Estimated by a model fitted to DFT

Cmcm YGe(010) on Fd-3m MgCu2(110) / ML-r2SCAN+rVV10 / work of separation: 2.48 J/m²
Ga(010)/Ti2N(111) (anti-rutile structure) stack / ML-r2SCAN+rVV10 (remark: this method has passed no lab check, and failed one on pairs that react) / work of separation: 2.35 J/m²
TiGa3(112)/Pd7Se4(010) interface / ML-r2SCAN+rVV10 / work of separation: 2.63 J/m²
NbAs(001)/Hf(10-10) interface / ML-r2SCAN+rVV10 / work of separation: 4.39 J/m²
Mg(0001)/CuInS2(101) interface / ML-r2SCAN+rVV10 (remark: this method failed a lab check: work of separation) / work of separation: 1.15 J/m²
Fm-3m TaC(100) on I4/mmm Ba2PbO4(001) / ML-r2SCAN+rVV10 (remark: this method failed a lab check: work of separation) / work of separation: 2.33 J/m²
Fm-3m Ni(100) on Fm-3m BaS(100) / ML-r2SCAN+rVV10 (remark: this method failed a lab check: work of separation) / work of separation: 1.25 J/m²
SrPd5(10-10)/CaSe(100) interface / ML-r2SCAN+rVV10 (remark: this method failed a lab check: work of separation) / work of separation: 1.26 J/m²
PdSi(011)/SrPd5(10-10) interface / ML-r2SCAN+rVV10 / work of separation: 3.64 J/m²
Ni3N(11-21)/Sn(110) interface / ML-r2SCAN+rVV10 / work of separation: 2.73 J/m²
Pnma TiSi(210) on Fm-3m Rb2O(100) / ML-r2SCAN+rVV10 (remark: this method failed a lab check: work of separation) / work of separation: 0.5 J/m²
CdTe(100)/KBr(100) interface / ML-r2SCAN+rVV10 / work of separation: 0.31 J/m²
CaMg2Bi2(0001)/Bi2In4S9(100) interface / ML-r2SCAN+rVV10 / work of separation: 0.51 J/m²
Al(111) on WC-ended W2C(110) (ζ-Fe2N structure) / ML-r2SCAN+rVV10 (remark: this method has passed no lab check, and failed one on pairs that react) / work of separation: 3.42 J/m²
I4/mcm Zr2Ni(110) on Pm-3m RbCaF3(100) / ML-r2SCAN+rVV10 (remark: this method failed a lab check: work of separation) / work of separation: 1.26 J/m²
AgInS2(110)/ZrOS(110) interface / ML-r2SCAN+rVV10 / work of separation: 1.16 J/m²